Estimated by a model fitted to DFT

I4/mmm In(110) on P4/mbm Nb3Si2(110) by surrogate r²SCAN+rVV10 => work of separation 2.62 J/m²
film of Re(0001) on Ti-terminated CaTiO3(010) by surrogate r²SCAN+rVV10 (remark: this method failed a lab check: a work of adhesion's change between two substrates) => work of separation 1.68 J/m²